Estimated by a model fitted to DFT

ML-predicted HSE06 gives the nearest-neighbour pair of the Sc_Hf substitutional defect and a single N atom replacing O in polar orthorhombic HfO2 (remark: shallow levels aren't counted) a +2/+1 level, VBM-referenced of 1.9 eV.